Surrogate-model predictions for materials that may not exist.

crystal & space group & theory & result \\
\hline
orthorhombic Y₂MgAl₂ & #65 & ML-r²SCAN & imaginary part of the dielectric constant due to interband transitions at 5 eV 7.20 \\
monoclinic Th₂Re₂Si₂Os & #12 & ML-r²SCAN & estimated band gap in the presence of spin-orbit coupling 0.00 eV \\
monoclinic LiTl₆AgSe₄ & #14 & ML-r2SCAN+rVV10 & cohesive energy (E_coh) 2.96 eV per atom \\
Y3NdB24 & Cmmm & ML-r²SCAN & Re(ε) at 633 nm 2.0 \\
triclinic KNaSi₆GeO₁₅ & #2 & ML-r2SCAN shifted to the HSE06 gap & 589 nm absorption coefficient due to k-conserving transitions 0.0 per μm \\
rhombohedral BaNi₃P₇ & #160 & ML-r²SCAN & universal anisotropy 0.44 \\
tetragonal BrF₄InCl₄ & #88 & ML-r2SCAN+rVV10 shifted to the HSE06 gap & birefringence Δn at long wavelengths 0.32 \\
monoclinic HfTiSb₂Pd₄ & #5 & ML-HSE06 & estimated band gap in the presence of spin-orbit coupling 0.08 eV \\